Estimates for ideal, clean interfaces

Formula, Functional, Remark, Work of separation per unit area [J/m²]
PdCoO2(01-12) on a CrN(100) substrate, ML-estimated r2SCAN+rVV10, this method failed a lab check: work of separation, 2.86
Mo5Ge3(100) on an YbHg(100) substrate, ML-estimated r2SCAN+rVV10, -, 2.46